None of the values below was calculated or measured; each is a machine-learned estimate of what the named method would yield. Some random noise has been added.

For reference, the surrogate r2SCAN relaxed work of separation (cost per unit area of detaching the film, with the impurity on the more favourable face) for the In(101)/wurtzite-type ZnO(10-10) boundary decorated with S at 1.17 monolayer coverage (remark: not checked against measurements) is 0.7 J/m2.
Property: relaxed adhesion energy (work per area to split the interface, minimized over which surface keeps the impurity); system: an overlayer of W(110) on SiO2(0001) (quartz structure) with Si at 0.18 monolayer coverage at the buried interface (remark: not checked against measurements); surrogate r2SCAN value: 0.07 J/m2.
When Ga(010) on TiO2(110) (rutile structure) with 7.0 atoms/nm² of Cl trapped beneath the film (remark: not checked against measurements) is treated with surrogate r2SCAN, the work of adhesion (energy per area to part the interface into relaxed surfaces, leaving the impurity where the energy is lower) is 0.4 J/m2.
In surrogate r2SCAN+rVV10, the film-substrate work of separation (including relaxation, with the impurity remaining on the surface where it is more stable) associated with a film of CuPd(110) on ZnGa2O4(001) (spinel structure) with 8.7e14 F atoms per square centimetre at the interface (remark: this method failed a lab check: a work of adhesion's change between two substrates) is 1.5 J/m².
With the surrogate r2SCAN functional, the relaxed separation work (lower of the values for leaving the impurity on the film or on the substrate) for K(110) in contact with LaAlO3(11-20) (rhombohedral perovskite structure) across an interface containing 2.00 ML of F (remark: not checked against measurements) works out to about 0.80 J/m².
